formula & space group & functional & result \\
\hline
BaAt₂ & P3̄m1, no. 164 & ML-HSE06, on the structure from r2SCAN+rVV10 & high-frequency dielectric constant (HSE06) 3.88 \\
FrLuSe₂ & P2₁2₁2₁, no. 19 & ML-r2SCAN and r2SCAN+rVV10 & high-frequency relative permittivity 5.18 \\
Cd₆As₂PI₃ & P2₁/m, no. 11 & ML-r2SCAN meta-GGA & ε∞ (r2SCAN) 7.22 \\
Si3GeS8O32 & P-1 & ML-HSE06 hybrid DFT & high-frequency relative permittivity 2.38 \\